Estimated by a model fitted to DFT

MgB2 (0001) (P6/mmm)/Co2FeAl (111) (Fm-3m) was studied in estimated r2SCAN+rVV10, where its separation work equals 4.55 J/m^2. Within estimated r2SCAN+rVV10, NiAl(110) on ZnF2(100) (rutile structure) (remark: this method has passed no lab check, and failed one on pairs that react) is found to have an ideal work of separation (W_sep) of 0.77 J/m^2. Within estimated r2SCAN+rVV10, ZrSi2 (010) (Cmcm)/LaTe (100) (Fm-3m) is found to have a separation work of 1.95 J/m^2. Within estimated r2SCAN+rVV10, Fm-3m Th(111) on P63/mmc PdTe(0001) is found to have a separation work of 3.36 J/m^2.